Within ML-r²SCAN, Sm6Se3N2O3 (P21) is found to have an elastic shear modulus of 41.1 GPa. trigonal TaDyN<sub>2</sub>Se (P3m1, No. 156) was studied in ML-r²SCAN, where its elastic shear modulus equals 80 GPa.